Rough figures, taken from calculations and perturbed at random

Q: What does approximate HSE06 give for C on the O site next to an extra, interstitial F atom in monoclinic HfO2 (remark: C_O–F_i can rearrange into a lower defect; F_i can rearrange into a lower defect)?
A: The binding energy of the pair in charge state -3 is -0.06 eV.